Machine-learning estimates, not calculations

compound & space group & case & functional & result \\
\hline
wurtzite AlN & - & P_N substitution beside In substituting for Al & ML-estimated HSE06 & fixed-charge binding energy for In_Al(0) + P_N(+2) → In_Al–P_N(+2) 0.27 eV \\
cuprite (Cu2O) & - & 1NN complex of a single Mn interstitial with Si substituting for O & ML-predicted HSE06 & neutral complex dissociation energy 0.47 eV \\
theta-Al2O3 & C2/m & F at a site normally held by O directly beside Ta on the Al sublattice & surrogate HSE06 & defect-pair binding energy for F_O(+1) + Ta_Al(+2) → F_O–Ta_Al(+3) -1.15 eV \\
Hf0.5Zr0.5O2 in hafnia's polar orthorhombic form, with Hf and Zr in alternate (001) planes & - & nearest-neighbor pair of substitutional Ge on the Hf sublattice and C at an O site & estimated HSE06 & fixed-charge binding energy (q = -2) 1.3 eV \\
3C-SiC & F-43m & substitutional In on the Si site as a nearest neighbour of B on the Si sublattice & ML-HSE06 & E_B (neutral) 0.8 eV \\
wurtzite GaN & - & Ta_Ga-V_N pair & ML-estimated HSE06 & defect-pair binding energy for Ta_Ga(+2) + v_N(+1) → Ta_Ga–v_N(+3) -0.95 eV \\
rutile TiO2 & P42/mnm & Mg occupying one Ti site adjacent to Ge on the Ti sublattice & ML-predicted HSE06 & binding energy with the Fermi level at mid-gap -0.03 eV \\
baddeleyite-type HfO2 & - & interstitial N beside a B atom occupying a Hf site & surrogate HSE06 & charge-conserving binding energy for B_Hf(-1) + N_i(-1) → B_Hf–N_i(-2) 1.1 eV \\
C & Fd-3m & Zn on C's site next to interstitial Cu & ML-predicted HSE06 & binding energy (positive if they attract) (Zn_C(0) + Cu_i(+1) → Zn_C–Cu_i(+1)) 2.06 eV \\
bixbyite In2O3 & Ia-3 & first-neighbour pair formed by C occupying one O site and the Be_In substitutional defect & ML-predicted HSE06 & pair binding energy for a Fermi level at the host's own trapped hole's level 2.47 eV \\
hexagonal La2O3 & P-3m1 & Li on La's site next to Sr on La's site & ML-HSE06 & neutral binding energy 0.8 eV \\
bulk 2H-WSe2 & - & Cu on W's site next to Hf on W's site & ML-HSE06 & binding energy (positive if they attract) (Cu_W(0) + Hf_W(0) → Cu_W–Hf_W(0)) 0.72 eV \\
zinc-blende ZnSe & F-43m & F on Se's site next to Li on Zn's site & ML-estimated HSE06 & equilibrium binding energy at the conduction band's bottom 0.76 eV \\
β-Ga2O3 & - & V_O-Ga_i pair & surrogate HSE06 & binding energy (positive if they attract) (between neutral defects) 1.12 eV \\
diamond cubic Si & Fd-3m & Cl atom at an interstitial site beside Ag in place of one Si atom & estimated HSE06 & binding energy of the pair in charge state 0 1.28 eV \\
crystalline InGaZnO4, with Ga and Zn ordered in rows & - & Nb-on-In substitution in the first coordination shell of B occupying one Ga site & surrogate HSE06 & binding energy (positive if they attract) (B_Ga(0) + Nb_In(+2) → B_Ga–Nb_In(+2)) 0.17 eV \\
rutile SnO2 & - & nearest-neighbor pair of substitutional In on the Sn sublattice and Cu at a Sn site & ML-predicted HSE06 & charge-neutral pair binding energy 0.96 eV \\
α-quartz GeO2 & - & Ni on Ge's site next to S on O's site & estimated HSE06 & binding energy (positive if they attract) (between neutral defects) 2.15 eV \\
zinc-blende GaAs & F-43m & As atom occupying a Ga site paired with a W_Ga substitution & ML-predicted HSE06 & binding energy when E_F lies at the valence band's top -0.98 eV \\
zinc-blende GaP & F-43m & Be substituting for Ga next to the Be-on-Ga substitution & ML-estimated HSE06 & binding energy (Fermi level at the conduction band's bottom) -0.4 eV \\
2H-WS2 & - & O_S substitution next to a Cu_i interstitial & ML-predicted HSE06 & binding energy at E_F = the conduction band's bottom 0.19 eV \\
α-quartz SiO2 & - & C interstitial beside a N atom occupying an O site & ML-HSE06 & binding energy of the +2 complex 2.68 eV \\
CuAu-I ordered InGaAs2 & - & nearest-neighbour pair of the H interstitial and Cl substituting for As, an ordered alloy & ML-HSE06 & neutral-state association energy 0.56 eV \\
tetragonal SrTiO3 & I4/mcm & F_i defect directly beside Ta at a site normally held by Sr & ML-HSE06 & binding energy with the Fermi level at the conduction band's bottom 0.21 eV \\
fluorite CeO2 & - & first-neighbour pair formed by one Mn atom in an interstitial position and a single Al atom replacing Ce & surrogate HSE06 & binding energy for Al_Ce(-1) + Mn_i(+3) → Al_Ce–Mn_i(+2) 2.02 eV \\
B4 ZnO & - & N at an interstitial site adjacent to substitutional C on the O site & ML-estimated HSE06 & binding energy associated with C_O(0) + N_i(-1) → C_O–N_i(-1) 0.92 eV \\
zinc-blende ZnS & F-43m & Ni_Zn-Fe_i complex & ML-estimated HSE06 & charge-conserving binding energy for Ni_Zn(-2) + Fe_i(0) → Ni_Zn–Fe_i(-2) 0.48 eV \\
monoclinic ZrO2 & - & nearest-neighbour configuration of C at a site normally held by O and a single Cr interstitial & ML-estimated HSE06 & energy lowering upon pairing, C_O(+4) + Cr_i(+2) → C_O–Cr_i(+6) -0.41 eV \\